Please note that all values here are machine-learned estimates of the indicated method's results, not actual calculations or measurements. Some random noise has been added.

When an overlayer of Cu(001) on HfO2(110) (polar orthorhombic hafnia structure) with a sheet density of 6.8e14 S atoms per cm² at the buried interface (remark: this method failed a lab check: a work of adhesion's change between two substrates) is treated with ML-estimated r2SCAN+rVV10, the interfacial work of separation is 0.64 J/m2.
For a system consisting of the C_S substitutional defect immediately neighbouring a single Ru interstitial in WS2 (P63/mmc), the ML-estimated HSE06 pair dissociation energy (energy needed to split the neutral pair into isolated neutral defects) is 2.40 eV.
Entry for an interstitial Sc atom at the interface between Hf5Ga3 (relaxed from COD 1523286) and SiGe(001) (remark: an idealized interface): ML-estimated r2SCAN segregation energy (best interface site versus semiconductor bulk, negative values favour pile-up) = -2.5 eV.
The ML-estimated HSE06 value of the neutral binding energy (referenced to the two isolated neutral defects, positive if pairing is favoured) for a defect pair in SiGe (F-43m) with one Bi atom in place of a host Ge atom next to Se occupying one Ge site is 0.4 eV.
ML-estimated HSE06 puts the binding energy (cost of moving the two defects far apart, all species neutral) for the 1NN complex of Cl at an interstitial site with P on the O sublattice in rutile SnO2 at 2.3 eV.
For Ag(001)/delafossite-type PdCoO2(01-12) with 8.1e14 atoms/cm² of Ti between film and substrate (remark: this method has passed no lab check, and failed one on pairs that react), the relaxed work of separation (cost per unit area of detaching the film, with the impurity on the more favourable face) expected from ML-estimated r2SCAN+rVV10 is about 0.7 J/m2.
As for the Re_Ge substitutional defect paired with substitutional W at nearest-neighbour distance in Ge (Fd-3m), the pair dissociation energy (energy needed to split the neutral pair into isolated neutral defects) with ML-estimated HSE06 comes out at 1.59 eV.
According to ML-estimated HSE06, the pair binding energy for the nearest-neighbour configuration of substitutional Fe on the Ge site and the Ba-on-Ge substitution in Ge (Fd-3m) (remark: all defects neutral) equals about 1.40 eV.
[ML-estimated HSE06] The association energy (energy released on pairing, with all species neutral) for SiGe, ordered as zinc blende (the real alloy is random) containing an extra Ta atom between lattice sites and C occupying one Ge site as nearest neighbours is 0.0 eV.
For an interface holding P at a dose of 1.0e15 cm^-2 between Ir(111) and Ta2O5(111) (B-type pentoxide structure) (remark: not checked against measurements), we find the ML-estimated r2SCAN separation energy per unit area (after relaxation, impurity kept on the side that minimizes the energy) to be about 0.2 J/m².
In the ML-estimated HSE06 description of the 1NN complex of C at a site normally held by Mo with Zn at a site normally held by Te in monolayer MoTe2, the pair binding energy (neutral charge states, negative if unbound) is 1.9 eV.
